Surrogate-model predictions

[ML-estimated r2SCAN] ZnTe (space group F-43m), vacancy-mediated Ge diffusion, zinc-blende, on Zn's site, paired with a vacancy of Zn, charge -2: migration energy = 1.57 eV